Compound  Method  Remark  Predicted band gap energy by the Tauc method [eV]
melt-quenched amorphous La0.6Hf0.33Zr0.07O1.7  ML-r2SCAN with HSE06's shift  a learned potential made the glass; this method failed a lab check  5.3
melt-quenched amorphous hafnium lanthanum zirconium oxynitride (Hf0.45La0.42Zr0.13O0.768N0.681)  ML-r2SCAN with HSE06's shift  a learned potential made the glass; this method failed a lab check  3.1
melt-quenched amorphous HfSiOx (Hf:Si = 86:14)  ML-r2SCAN with HSE06's shift  a learned potential made the glass; this method failed a lab check  5.6
amorphous Zr44Nb38Ti10Y8 oxide  ML-r2SCAN with HSE06's shift  a learned potential made the glass; this method failed a lab check  4.3
amorphous Al57Si43 oxynitride with 25% N  ML-r2SCAN with HSE06's shift  a learned potential made the glass; this method failed a lab check  5.4
melt-quenched amorphous Hf0.69Zr0.19Y0.12O1.94  ML-r2SCAN with HSE06's shift  a learned potential made the glass; this method failed a lab check  5.3
amorphous Bi85Ta15 oxynitride with 6% N  ML-r2SCAN with HSE06's shift  a learned potential made the glass; this method failed a lab check  3.1
amorphous Al64Ba28In8 oxide  ML-r2SCAN with HSE06's shift  a learned potential made the glass; this method failed a lab check  4.7
amorphous Co35La33Zr32 oxynitride with 50% N  ML-r2SCAN with HSE06's shift  a learned potential made the glass; this method failed a lab check  3.0
melt-quenched amorphous Hf0.36B0.34Al0.3O1.68  ML-r2SCAN with HSE06's shift  a learned potential made the glass; this method failed a lab check  5.9
amorphous Al55Zr27N11Lu7 oxide  ML-r2SCAN with HSE06's shift  a learned potential made the glass; this method failed a lab check  4.8
melt-quenched amorphous P0.59Te0.41  ML-r2SCAN with HSE06's shift  a learned potential made the glass; this method failed a lab check  0.6
melt-quenched amorphous W0.8Nb0.2Ox  ML-r2SCAN with HSE06's shift  a learned potential made the glass; this method failed a lab check  3.9
amorphous Ag6Se94  ML-r2SCAN with HSE06's shift  a learned potential made the glass; this method failed a lab check  1.1
melt-quenched amorphous Hf0.61Al0.22Ta0.12Sc0.05O1.93  ML-r2SCAN with HSE06's shift  a learned potential made the glass; this method failed a lab check  5.1
melt-quenched amorphous Sn0.32Mg0.31In0.2W0.17O1.76  ML-r2SCAN with HSE06's shift  a learned potential made the glass; this method failed a lab check  3.6